Surrogate-model predictions

ML-estimated HSE06 run on polar orthorhombic HfO2, N on the O sublattice and Nb on the Hf sublattice side by side (remark: shallow levels aren't counted) finished: -2/-3 thermodynamic level (from VBM) = 5.72 eV